Approximate values: calculated results with some random noise added.

Note that the approximate r²SCAN+rVV10 with HSE06 band edges valence-band offset (PtSeTe minus ZrSeS) for the ZrSeS/PtSeTe vdW heterojunction (remark: unreliable, as it has next to no gap; this method failed a lab check: barrier for holes) is 1.39 eV.
Next is the GaS/In2Se3-oct vdW heterojunction (remark: this method failed a lab check: barrier for holes), where approximate r²SCAN+rVV10 with HSE06 band edges puts the valence-band offset (In2Se3-oct minus GaS) at -0.31 eV.
If you need the (0/-1) CTL below the CBM for the Ga-Ge pair (Ga_Si–Ge_Si) in 4H-carborundum, approximate HSE06 gives about 2.7 eV.
The approximate HSE06 (Ansatz, unrelaxed, k points: 2) value of the change in n-type Schottky barrier height for B for Ge in plane 3 (site 3, with 2 Ge and 2 Si as neighbours) at a contact of amorphous Ti0.62(Si,Ge)0.38 on Si0.5Ge0.5, sample 1 is about 0.6 eV.
